Crystal & Space group & System & Functional & Remark & Result \\
\hline
β-In0.25Ga1.75O3/β-Al1.5Ga0.5O3 on β-Al0.5In0.5GaO3(001) & - & - & an ML model of a dielectric-dependent hybrid with spin–orbit coupling & this method failed a lab check & E$_{c}$(β-Al$_{1.5}$Ga$_{0.5}$O$_{3}$) - E$_{c}$(β-In$_{0.25}$Ga$_{1.75}$O$_{3}$) 1.3 eV \\
La$_{4}$TiO$_{4}$Se$_{4}$ & C2/m, monoclinic & - & ML-r²SCAN & - & shear modulus μ 37 GPa \\
C$_{10}$H$_{18}$Fe$_{3}$N$_{4}$O$_{16}$Si$_{4}$ & P$\bar{1}$, triclinic & - & ML-r2SCAN+rVV10 & - & effective mass of holes 34 m0 \\
Sr2CaBN3 & P4/mmm & Sc on Sr's site & ML-HSE & further charges may be stable & (+1/0) level relative to the valence band maximum 1.7 eV \\